formula & space group & theory & result \\
\hline
K₂Sc₂P₂O & #139 & ML-r2SCAN shifted to the HSE06 gap & optical absorption edge at 1 μm⁻¹ (direct transitions only) 0.96 eV \\
Ba₇Mg₃Zn₂As₆P₂ & #29 & ML-DFT-HSE06 & electronic polarizability 79 Å³ per formula unit \\
KClO₄ & #141 & ML-r2SCAN+rVV10 & total magnetic moment per atom 0.000 μB per atom \\
Ca₂Al₃NiGa₄ & #115 & ML-DFT-r2SCAN & lightness (L*) 79.9 \\
SrRuTaO₆ & #149 & ML-r2SCAN shifted to the HSE06 gap & estimated offset of the absorption onset above the band gap 0.059 eV \\
C₄H₆GeO₆ & #14 & ML-r2SCAN+U+rVV10 & lattice vibrational free energy at 100 K 187.3 meV atom⁻¹ \\
Y3CoRh2O9 & P-1 & ML-DFT-r2SCAN & lattice vibrational free energy at 600 K -49 meV atom⁻¹ \\
Ti2YO6 & C2/m & ML-r2SCAN+rVV10 & Poisson's ratio 0.335 \\
rhombohedral CuInO₂(11-20) with a rock-salt HoS(100) overlayer & - & ML-r2SCAN+rVV10 & dipole-induced potential shift at the interface -1.11 eV \\
UMnC₂ & #129 & ML-DFT-r2SCAN & root-mean-square Fermi velocity 2.05 ×10⁵ m/s \\
LiScH4 & Pban & ML-DFT-HSE06 & estimated min. direct gap 3.10 eV \\
C₁₀H₁₀Cl₄MnN₂ & #15 & ML-r2SCAN+rVV10 & atomization energy per atom 4.76 eV per atom \\